ML estimates (not first-principles results).

| Crystal | Space group | Case | Method | Remark | Result |
|---|---|---|---|---|---|
| As2EuHf | R-3m | (0001) facet | an ML model of the study of adsorption in HSE06+D4 (starting from r2SCAN's structures) | - | F* adsorption energy ΔE_ads (hybrid DFT, HSE06+D4) -2.57 eV |
| C9H16BiNaO9 | P-1 | - | ML-hybrid DFT (HSE06) | - | estimated VBM–CBM gap 5.31 eV |
| amorphous Zr39Ni43P14Ir4 | - | - | ML-DFT (r2SCAN) | a learned potential made the glass | formation energy per atom -0.65 eV per atom |
| YAg(111) (Pm-3m)/SrY2O4(001) (Pnma) | - | - | ML-r2SCAN+rVV10 with HSE06 band edges | this method failed a lab check | φBn 0.81 eV |
| Ni | Fm-3m | dilute Sc solute | ML-DFT (r2SCAN) | - | solution energy referenced to the solute's elemental chemical potential -0.78 eV |
| MnS8V4 | C2/m | - | ML-r2SCAN+rVV10 | - | shear modulus 43.0 GPa |
| In7Ir3 | Im-3m | - | ML-r2SCAN+D4 | - | formation energy -0.23 eV per atom |
| CdMg2SeTe2 | P-1 | - | ML-r2SCAN and r2SCAN+rVV10 | - | ε∞ 5.30 |
| LuAgOTe | P4/nmm | (100) surface | ML-DFT (r2SCAN) | - | IP 4.19 eV |
| In0.9375Ga0.0625As0.9375Sb0.0625/Cd0.375Mg0.625S0.1875Se0.8125 heterojunction, strained to InP (001) | - | - | ML-HSE06+SOC | this method failed a lab check | valence band offset Ev(first layer) − Ev(second layer) 1.63 eV |
| 1L PdSe2 on an Ag(110) electrode | - | - | ML-r2SCAN+rVV10 | - | ideal work of separation (unrelaxed) 1.00 J/m2 |
| Ga5Sn | Cmmm | (010) facet | ML-DFT (r2SCAN) | - | workfunction 4.29 eV |
| Nb(100) (Im-3m) on ZrSi(111) (Cmcm), coincidence cell 2 | - | - | ML-r2SCAN+rVV10 | this method failed a lab check | separation work 3.60 J/m2 |
| IrGe/GaN(000-1) Schottky junction | - | - | ML-r2SCAN with HSE06 band edges | this method failed a lab check | φBn 0.90 eV |
| GeO (germanium(II) oxide) | Pca21 | Ga dopant on a Ge site (Ga_Ge), in the growth that favours it most | ML-r2SCAN+rVV10 with HSE06 band edges | further charges may be stable | formation energy for EF in the middle of the band gap 0.83 eV |
| Cs3Cd3PRhCl9 | Pm-3m | (100) surface | ML-DFT (r2SCAN) | - | surface energy per unit area 0.22 J/m2 |